A machine-learned model estimated all of the following values to approximate the stated functional; they are not calculations or measurements. Some random noise has been added.

The value we adopt for the surrogate HSE06 pair binding energy (energy of the isolated neutral defects minus that of the neutral pair) of zinc-blende GaSb with one As atom in place of a host Sb atom sitting right next to P at a site normally held by Sb is about 0.09 eV.
Next is the Te-on-Ge substitution and an extra Cr atom between lattice sites in adjacent positions in the Ge (Fd-3m) lattice, where surrogate HSE06 puts the binding energy (energy released when two neutral defects form a neutral pair) at 0.64 eV.
The short answer is that the surrogate HSE06 total neutral-cluster binding energy for a vacancy with one C and three Be on neighbouring lattice sites in Ge is 1.8 eV.
Within surrogate r2SCAN, the dopant segregation energy (best interface site relative to the semiconductor interior, negative if the interface is preferred) for the Ti3Sb (relaxed from COD 1531827)/Si(001) interface with substitutional Te (remark: an idealized interface) comes to about -1.92 eV.
In this work, the binding energy (drop in energy from two distant neutral defects to one neutral pair) for the H_O substitutional defect in the first coordination shell of the Fe_i defect in rutile TiO2 at the surrogate HSE06 level is about 1.8 eV.
When one Fe atom in an interstitial position at the boundary between Ge(001) and a film of amorphous Al0.8Y0.2O1.5 (remark: an idealized interface; a learned potential made the glass) is treated with surrogate r2SCAN, the segregation energy (final minus initial energy as the dopant leaves the semiconductor interior for the best interface site) is -1.04 eV.
Based on surrogate r2SCAN, the relaxed work of separation (impurity left on the energetically preferred surface) for an overlayer of Fe(110) on Hf-ended orthorhombic perovskite-type SrHfO3(010) with O at 0.46 monolayer coverage at the buried interface (remark: not checked against measurements) is estimated at 0.74 J/m².
For the segregation energy of an interstitial Al atom at the interface between amorphous Y0.6B0.4O1.5 and Si(001) (remark: an idealized interface; a learned potential made the glass), surrogate r2SCAN yields -1.5 eV.
